Crystal & Space group & System & Functional & Remark & Result \\
\hline
hexagonal Mn$_3$Rh(PO$_4$)$_6$ & P6$_3$/mmc & - & ML-r2SCAN+U & - & shear modulus 50 GPa \\
corundum-structured Ga$_2$O$_3$ (0001)–Nb (110) interface & - & - & ML-r2SCAN+rVV10 & this method failed a lab check & W$_{sep}$ 2.16 J m⁻² \\
trigonal Zn$_2$Re$_{12}$IrPd & P-3m1 & (10-11) face & ML-DFT (r2SCAN) & - & surface energy 2.94 J m⁻² \\
cubic Sc$_2$GeSe$_4$ & Fd-3m & $\mathrm{V_{Sc}}$ & ML-r2SCAN+rVV10 with HSE06 band edges & further charges may be stable & (0/-) CTL above the VBM 0.00 eV \\